Surrogate-model predictions for real and hypothetical materials

W2MoS6 (P6_3/mcm) by ML-r2SCAN+rVV10 → predicted VBM–CBM gap 1.09 eV